A fitted model's guesses for known or invented materials (not first-principles results).

AgBiSe2 (R-3m), Pb on Bi's site by ML-DD-RSH-CAM (remark: further charges may be stable) → transition level above valence band (0/-1) 0.00 eV
Al3F7O (P2/m) by ML-HSE06 → predicted band gap 8.17 eV
Hf2N2O (P1), N(i), growth conditions most conducive to defect formation by ML-r2SCAN with HSE06 band edges (remark: further charges may be stable) → formation energy with Fermi level in mid gap 3.55 eV
amorphous In0.07Ge0.08Se0.79S0.06 by ML-r2SCAN+rVV10 (remark: a learned potential made the glass) → Young's modulus 14.8 GPa